Machine-learning estimates, not calculations

With ML-predicted r2SCAN+rVV10, we obtain for VIr3(111) [Pm-3m] on top of Er(10-10) [P63/mmc] a work of separation per unit area of 4.25 J/m2.
Calculations on TiAl(101) [P4/mmm] on top of SnWO4(010) [Pnna] with ML-predicted r2SCAN+rVV10 (remark: this method failed a lab check: work of separation) yield a work of separation per unit area of 1.3 J/m2.
Calculations on AgAlSe2(101) [I-42d] on top of ZnRh2O4(100) [Fd-3m] with ML-predicted r2SCAN+rVV10 yield a work of separation per unit area of 1.85 J/m2.
Calculations on Mo(110) on HfSi(111) (FeB structure) with ML-predicted r2SCAN+rVV10 (remark: this method has passed no lab check, and failed one on pairs that react) yield an interface separation energy of 4.31 J/m2.
With ML-predicted r2SCAN+rVV10, we obtain for TiAlN2(110) [P4/mmm] [rock salt (100)] on top of KGa3(112) [I-4m2] (remark: this method failed a lab check: work of separation) a work of separation per unit area of 1.04 J/m2.
Calculations on Pm-3m MgPd(100) on Fm-3m Th(111) with ML-predicted r2SCAN+rVV10 yield a work of separation per unit area of 3.54 J/m2.
With ML-predicted r2SCAN+rVV10, we obtain for CaF2(111) [Fm-3m] on top of Ca4As2O(001) [I4/mmm] a work of separation per unit area of 0.55 J/m2.
With ML-predicted r2SCAN+rVV10, we obtain for BiGaO3(100) [Pcca] on top of SrCO3(101) [Pnma] a work of separation per unit area of 0.96 J/m2.
With ML-predicted r2SCAN+rVV10, we obtain for Fm-3m Co2FeAl(111) on P4/n SrBr2(100) (remark: this method failed a lab check: work of separation) a work of separation per unit area of 0.91 J/m2.
Calculations on NbP(101) [I41md] on top of SrCaSn(001) [Pnma] with ML-predicted r2SCAN+rVV10 (remark: this method failed a lab check: work of separation) yield a work of separation per unit area of 1.85 J/m2.
With ML-predicted r2SCAN+rVV10, we obtain for Ni3Si(100) [Pm-3m] on top of TaNi2(001) [I4/mmm] a work of separation per unit area of 4.71 J/m2.
With ML-predicted r2SCAN+rVV10, we obtain for Ti2N(111) [P42/mnm] on top of SrMg2Sb2(10-11) [P-3m1] (remark: this method failed a lab check: work of separation) a work of separation per unit area of 1.45 J/m2.
With ML-predicted r2SCAN+rVV10, we obtain for the Li(110)/YTaO4(−111) interface (remark: this method failed a lab check: a work of adhesion's change between two substrates) an interface separation energy of 1.2 J/m2.
With ML-predicted r2SCAN+rVV10, we obtain for Si2CN4(100) [Aea2] on top of HgCdO2(11-1) [C2/m] a work of separation per unit area of 1.29 J/m2.
With ML-predicted r2SCAN+rVV10, we obtain for PdSi(011) [Pnma] on top of BaNbO3(100) [Pm-3m] a work of separation per unit area of 1.69 J/m2.
Calculations on Ta4AlC3(0001) [P63/mmc] on top of MoB(001) [I41/amd] with ML-predicted r2SCAN+rVV10 yield a work of separation per unit area of 5.46 J/m2.
Calculations on the Pt3Sn(111)/LiCl(110) interface with ML-predicted r2SCAN+rVV10 (remark: this method failed a lab check: a work of adhesion's change between two substrates) yield an interface separation energy of 0.47 J/m2.
Calculations on MoC(10-11) [P-6m2] on top of HfSi2(010) [Cmcm] with ML-predicted r2SCAN+rVV10 yield a work of separation per unit area of 4.65 J/m2.
With ML-predicted r2SCAN+rVV10, we obtain for TiGa3(101) [I4/mmm] on top of Al(100) [Fm-3m] a work of separation per unit area of 2.29 J/m2.
With ML-predicted r2SCAN+rVV10, we obtain for KCl(110) [Fm-3m] on top of B(10-11) [R-3m] a work of separation per unit area of 1.03 J/m2.
With ML-predicted r2SCAN+rVV10, we obtain for P63/mmc PtSb(10-10) on P63/mmc Tm(0001) a work of separation per unit area of 3.04 J/m2.
Calculations on the La(001)/NiSi2(111) interface with ML-predicted r2SCAN+rVV10 (remark: this method has passed no lab check, and failed one on pairs that react) yield an interface separation energy of 2.95 J/m2.
Calculations on AgMg(110) on La-ended La2SiO5(010) (X1 oxyorthosilicate structure) with ML-predicted r2SCAN+rVV10 (remark: this method failed a lab check: a work of adhesion's change between two substrates) yield an interface separation energy of 0.89 J/m2.
With ML-predicted r2SCAN+rVV10, we obtain for SrPd5(10-10) [P6/mmm] on top of TiSb2(101) [I4/mcm] a work of separation per unit area of 3.03 J/m2.